According to ML-r2SCAN meta-GGA, a neutral missing Zn atom in Cd3O4Zn in P2_13 (Zn-rich growth conditions) has a defect formation energy of 6.4 eV. According to ML-r2SCAN meta-GGA, a neutral missing Ni atom in Ni3Pt9ScTi3 in P4/mmm (Ni-rich growth conditions) has a defect formation energy of 1.3 eV. At the ML-r2SCAN+rVV10 level, a neutral missing O atom in OSSi in Pnma (O-rich growth conditions) shows a defect formation energy of 4.8 eV. According to ML-r2SCAN meta-GGA, a neutral missing Au atom in Al5AuSi4 in I4/mmm (Au-rich growth conditions) has a defect formation energy of 1.9 eV. At the ML-r2SCAN meta-GGA level, a neutral N vacancy in CeZr2N4 in C2/m (N-rich) shows a defect formation energy of 1.4 eV. At the ML-r2SCAN+rVV10 level, a neutral missing Sc atom in ScSe2 in C2/c (Sc-rich growth conditions) shows a defect formation energy of 7.0 eV. According to ML-r2SCAN+rVV10, a neutral missing Ba atom in BaSb2Sr in P-62m (Ba-rich growth conditions) has a defect formation energy of 4.5 eV. At the ML-r2SCAN+rVV10 level, a neutral missing K atom in AuKNpSe3 in Cmcm (K-rich growth conditions) shows a defect formation energy of 3.5 eV. According to ML-r2SCAN meta-GGA, a neutral missing O atom in Al4Fe5N3O2 in P-4m2 (O-rich growth conditions) has a defect formation energy of 4.2 eV. At the ML-r2SCAN meta-GGA level, a neutral Sc vacancy in ScZn2Sb in R3 (Sc-rich) shows a defect formation energy of 1.8 eV. According to ML-r2SCAN+rVV10, a neutral missing H atom in C2H6ClCuN7 in P2_1/c (H-rich growth conditions) has a defect formation energy of 1.6 eV. According to ML-r2SCAN meta-GGA, a neutral Al vacancy in Al2Si3N6 in Cm (Al-rich) has a defect formation energy of 8.7 eV. At the ML-r2SCAN meta-GGA level, a neutral missing N atom in AlN20Si9Sr10 in P1 (N-rich growth conditions) shows a defect formation energy of 0.2 eV. According to ML-r2SCAN meta-GGA, a neutral missing O atom in MgO6SbSr2 in Fm-3m (O-rich growth conditions) has a defect formation energy of -0.1 eV. At the ML-r2SCAN meta-GGA level, a neutral missing Zn atom in Ga9In2Y4Zn3 in P-3m1 (Zn-rich growth conditions) shows a defect formation energy of 0.3 eV. At the ML-r2SCAN meta-GGA level, a neutral missing Sr atom in BaCaCu5Pt5Sr8 in P4mm (Sr-rich growth conditions) shows a defect formation energy of 1.5 eV.